Estimates for ideal, clean interfaces

Compound, Method, Remark, Work of separation [J/m²]
trigonal titanium disulfide (0001) with an orthorhombic Pt2Ge3 (100) overlayer, surrogate r2SCAN+rVV10, this method failed a lab check: work of separation, 1.49